Approximate values from a learned model.

When Pm-3m TbHg(110) on Pmc21 AlGaN2(100) [wurtzite (11-20)], fit 4 is calculated with ML-r²SCAN+rVV10 with HSE06 band edges (remark: this method failed a lab check; 4f levels left out), the Φ_Bn is 1.95 eV.
When TaScLaNaO6 (Pc, #7) is calculated with ML-DFT (r2SCAN), the formation enthalpy is -3.42 eV per atom.
When ordered BaSe1.5S0.5 (P1, #1) is calculated with ML-r²SCAN+rVV10, the shear elastic modulus is 13.5 GPa.
When WZrCu6S8 (F-43m, #216) is calculated with ML-r²SCAN+rVV10, the bulk modulus B is 45.2 GPa.